SrScZrPt2 (space group I-4m2) | ML-r2SCAN meta-GGA | modulus of rigidity (G) 29 GPa
orthorhombic Ag3PS4 (010) surface (space group Pmn21), from the bulk band edges | ML-HSE06 hybrid DFT | IP 6.2 eV
HfO2-TiO2-SiO2 glass (30 mol% TiO2 and 13 mol% SiO2, balance HfO2) | ML-r2SCAN meta-GGA (remark: a learned potential made the glass) | DC dielectric constant 18
cubic BaNbO3(111)/rhombohedral sodium nitrate (0001) interface | ML-r2SCAN+rVV10 with HSE06 band edges (remark: this method failed a lab check) | n-type barrier height 0.8 eV
bilayer TcSe3F | ML-r2SCAN+rVV10 (remark: this method failed a lab check) | work of separation W_sep 0.30 J m-2
orthorhombic BaLi2GeSe4 (space group I222) | ML-r2SCAN meta-GGA | predicted band gap 1.6 eV
hexagonal Ni3TiO5 (space group P63/mmc) | ML-HSE06 hybrid DFT | predicted band gap 2.6 eV
hexagonal La (space group P63/mmc), Al as a dilute alloying solute | ML-r2SCAN meta-GGA | E_sol relative to the pure solute element -0.7 eV
Y4Rh3Pd (space group P4/mmm) | ML-r2SCAN meta-GGA | unscreened plasma frequency 4.7 eV
amorphous Sc41Fe39Al20 oxide | ML-r2SCAN meta-GGA (remark: a learned potential made the glass) | DC dielectric constant 16
1L-WSi2N4 contacted by Td-MoTe2 | ML-r2SCAN+rVV10 | ideal work of separation (unrelaxed) 0.3 J m-2
orthorhombic Mn2SiZn3 (100) surface (space group Pnma) | ML-r2SCAN meta-GGA | E_surf 1.2 J m-2
interface of Ge0.40625Si0.59375 with silicon, (001) orientation, at the in-plane lattice constant of Si0.25Ge0.75 | ML-HSE06+SOC (remark: this method failed a lab check) | valence band offset ΔE_v (positive if lower in the second layer) 0.2 eV
hexagonal GaZr3N2 (space group P63/mmc), Ga_Zr + Zr_Ga antisite pair, charge: 0 | ML-r2SCAN meta-GGA | energy required to interchange two atoms on nearby lattice sites 3.6 eV
hexagonal Ti4RhC2Se (space group P-6m2) | ML-r2SCAN meta-GGA | unscreened plasma frequency 3.1 eV
monoclinic Ta8Fe6Co3Sb2As3 (space group C2) | ML-r2SCAN meta-GGA | predicted band gap 0.7 eV